Estimates, from a fitted model

Recall that the ML-estimated band gap of CoH₁₂O₁₄P₂Sr₄ is 3.6 electron volts.
Recall that the ML-estimated band gap of CaCl₆NiO₂₅Sn is 4.6 electron volts.
Recall that the ML-estimated band gap of In₂Se₄Sr is 2.3 electron volts.
Recall that the ML-estimated band gap of Eu2AlSbSe5 is 1.7 electron volts.
Recall that the ML-estimated band gap of La₅Cu₅.₄Na₀.₆O₄S₇ is 2.8 electron volts.
Recall that the ML-estimated band gap of Cu₀.₇₆Fe₀.₂₄O is 2.3 electron volts.
Recall that the ML-estimated band gap of Cs3Y2B3O9 is 5.2 electron volts.
Recall that the ML-estimated band gap of B₂Cl₆H₃Yb is 2.7 electron volts.